Throughout this document, values are a machine-learned model's estimates of what the named functional would produce, not calculations or measurements. Some random noise has been added.

In this work, the dopant segregation energy (positive if the dopant prefers the semiconductor interior to every interface site) for the Au_i defect in the interfacial region of LaPt5/Ge(111) (remark: an idealized interface) at the ML-DFT (r2SCAN) level is about -2.3 eV.
According to ML-DFT (r2SCAN), the segregation energy per atom (most stable interface position minus a position inside the semiconductor) for the Au/Ge(110) heterointerface hosting In at a site normally held by Ge (remark: an idealized interface) equals -1.23 eV.
Method: ML-DFT (r2SCAN); property: energy of segregation (dopant at the optimal interface site minus dopant in the semiconductor); structure: NbIr3 on Ge(110) with substitutional Mg at the interface (remark: an idealized interface); value: -2.84 eV.
Using ML-DFT (r2SCAN), we find that the segregation energy (dopant energy at the best interface site minus that inside the semiconductor) for substitutional In on the Si site where LaSn3 (relaxed from COD 5910073) meets Si(110) (remark: an idealized interface) is -1.7 eV.
According to ML-DFT (r2SCAN), the interface segregation energy for a single N interstitial at the SiGe(110) face beneath a layer of Ir2Si (remark: an idealized interface) equals -1.7 eV.
Modelling one F atom in an interstitial position at the interface of Si(110) with an overlayer of V3Si (remark: an idealized interface) with ML-DFT (r2SCAN), one finds that the segregation energy (dopant energy at the best interface site minus that inside the semiconductor) is -1.4 eV.
Going by ML-DFT (r2SCAN), the segregation energy (final minus initial energy as the dopant leaves the semiconductor interior for the best interface site) for an interstitial Pd atom sitting between the a-Ga2O3 film and the Si(001) surface (remark: an idealized interface; a learned potential made the glass) should be -0.6 eV.
ML-DFT (r2SCAN) puts the interfacial segregation energy for Mo at an interstitial site at the interface between PtGe and Si(111) (remark: an idealized interface) at about -2.0 eV.
We report the ML-DFT (r2SCAN) segregation energy (minimum dopant energy over interface sites minus its energy within the semiconductor) for Cr (bcc) on SiGe(110) with Sb substituting for Si at the interface (remark: an idealized interface) as -0.7 eV.
Our ML-DFT (r2SCAN) estimate of the segregation energy (dopant energy at the best interface site minus that inside the semiconductor) for VGe2 on Si(110) with an extra vanadium atom between lattice sites at the interface (remark: an idealized interface) is -2.38 eV.
When a single Be atom replacing Si in the interfacial region of K (bcc)/Si(111) (remark: an idealized interface) is treated with ML-DFT (r2SCAN), the segregation energy (final minus initial energy as the dopant leaves the semiconductor interior for the best interface site) is about -1.2 eV.
For the minimum segregation energy (interface minus semiconductor interior, at the most favourable site) of the Pd5In3 (relaxed from COD 1539292)/Si(111) interface with a single Sn atom replacing Si (remark: an idealized interface), ML-DFT (r2SCAN) yields -0.6 eV.
Based on ML-DFT (r2SCAN), the best-site segregation energy for Ru at an interstitial site at the boundary between Si(110) and a film of LaGe (remark: an idealized interface) is estimated at about -2.8 eV.
Based on ML-DFT (r2SCAN), the segregation energy (final minus initial energy as the dopant leaves the semiconductor interior for the best interface site) for an extra Pt atom between lattice sites at the plane of contact between La and Si(111) (remark: an idealized interface) is estimated at about -3.02 eV.
If ML-DFT (r2SCAN) is used for an extra Mn atom between lattice sites at the buried interface of Pt3Si-covered Ge(001) (remark: an idealized interface), the resulting best-site segregation energy (interface minus semiconductor interior) is -2.4 eV.
Evaluating the segregation energy (energy change on moving the dopant from inside the semiconductor to its most stable interface site) for the V3Ge (relaxed from COD 1538974)/Si(001) heterointerface hosting Pt at an interstitial site (remark: an idealized interface) with ML-DFT (r2SCAN) gives -2.37 eV.
Turning to one W atom in an interstitial position at an interface site in the Er3Si5 (AlB2 type with ordered vacancies)/Ge(001) stack (remark: an idealized interface), the ML-DFT (r2SCAN) interface segregation energy (referenced to the dopant inside the semiconductor, negative if the best interface site attracts it) amounts to about -2.8 eV.
For the best-site segregation energy of Y3Si5 on SiGe(001) with one Zn atom in an interstitial position at the interface (remark: an idealized interface), ML-DFT (r2SCAN) yields -2.2 eV.
